Estimated by a model fitted to DFT

Within ML-predicted r2SCAN+rVV10, orthorhombic YF₃(010) with a fcc Ag(110) overlayer (remark: this method failed a lab check: work of separation) is found to have a work of separation W_sep of 0.4 J/m2.